# Learned estimates of DFT results for possibly hypothetical materials

* PbI2(0001) [P6_3mc] [4H polytype]/MgO(100) [Fm-3m] junction: ML-r2SCAN+rVV10 (remark: this method failed a lab check) work of separation 0.25 J/m^2
* F-43m CdTe(110) on Pnma PbBr2(101), fit 2: ML-r2SCAN+rVV10 (remark: this method failed a lab check) work of separation 0.30 J/m^2
* HfO2(110) [Fm-3m]/Ca2Si(011) [Pnma] junction: ML-r2SCAN+rVV10 (remark: this method failed a lab check) work of separation 1.68 J/m^2
* NiSi2(110) [Fm-3m]/TiAl(101) [P4/mmm] junction: ML-r2SCAN+rVV10 (remark: this method failed a lab check) work of separation 3.26 J/m^2
* Ba2ZnBi2(010) [Ibam]/Cu(110) [Fm-3m] junction, coincidence cell 4: ML-r2SCAN+rVV10 (remark: this method failed a lab check) work of separation 1.38 J/m^2
* Bi4Se3(0001) [R-3m]/Sb2Te(0001) [P-3m1] junction: ML-r2SCAN+rVV10 (remark: this method failed a lab check) work of separation 0.37 J/m^2
* Fm-3m Rh(100) on P4/nmm BiOF(001): ML-r2SCAN+rVV10 (remark: this method failed a lab check) work of separation 0.91 J/m^2
* BP(111)B [F-43m]/Y2C3(100) [I-43d] junction, coincidence cell 2: ML-r2SCAN+rVV10 (remark: this method failed a lab check) work of separation 2.51 J/m^2
* CeO2(110) [Fm-3m]/BN(0001) [P6_3/mmc] junction: ML-r2SCAN+rVV10 (remark: this method failed a lab check) work of separation 0.43 J/m^2
* Fm-3m TiN(100) on P63/mmc Hf2S(0001), fit 3: ML-r2SCAN+rVV10 (remark: this method failed a lab check) work of separation 3.08 J/m^2
* Fm-3m AcH2(111) on P63mc GaN(10-10): ML-r2SCAN+rVV10 (remark: this method failed a lab check) work of separation 1.89 J/m^2
* NbN(100) [Fm-3m]/Ta3N5(110) [Cmcm] junction: ML-r2SCAN+rVV10 (remark: this method failed a lab check) work of separation 1.93 J/m^2
* P6/mmm ThIr5(10-10) on P-3m1 PtS2(0001): ML-r2SCAN+rVV10 (remark: this method failed a lab check) work of separation 2.12 J/m^2
* SrAl4O7(110) [C2/c]/BAs(110) [F-43m] junction: ML-r2SCAN+rVV10 (remark: this method failed a lab check) work of separation 1.46 J/m^2
* La2SiO5(100) [P2_1/c]/HfO2(100) [Pca2_1] junction, coincidence cell 2: ML-r2SCAN+rVV10 (remark: this method failed a lab check) work of separation 1.39 J/m^2
* SnF3(100) [Fm-3m]/BaS(100) [Fm-3m] junction: ML-r2SCAN+rVV10 (remark: this method failed a lab check) work of separation 0.61 J/m^2
* MoS2(0001) [R3m]/KI(100) [Fm-3m] junction: ML-r2SCAN+rVV10 (remark: this method failed a lab check) work of separation 0.22 J/m^2
* MoO2(100) [P4_2/mnm]/V2GaC(0001) [P6_3/mmc] junction: ML-r2SCAN+rVV10 (remark: this method failed a lab check) work of separation 3.95 J/m^2
* Im-3m Ta(110) on P63/mmc Mo2GaC(10-10): ML-r2SCAN+rVV10 (remark: this method failed a lab check) work of separation 3.73 J/m^2
* RuAl(110) [Pm-3m]/LaCuOS(102) [P4/nmm] junction: ML-r2SCAN+rVV10 (remark: this method failed a lab check) work of separation 1.78 J/m^2
* HfRu(110) [Pm-3m]/CeO2(111) [Fm-3m] junction: ML-r2SCAN+rVV10 (remark: this method failed a lab check) work of separation 2.82 J/m^2
* Ca4Sb2O(001) [I4/mmm]/ScAlO3(100) [Pnma] junction: ML-r2SCAN+rVV10 (remark: this method failed a lab check) work of separation 0.94 J/m^2
* PtAs2(110) [Pa-3]/Ca3Ti2O7(100) [Cmc2_1] junction: ML-r2SCAN+rVV10 (remark: this method failed a lab check) work of separation 0.78 J/m^2
* Ti2AlC(0001) [P6_3/mmc]/MgH2(100) [P4_2/mnm] junction: ML-r2SCAN+rVV10 (remark: this method failed a lab check) work of separation 2.74 J/m^2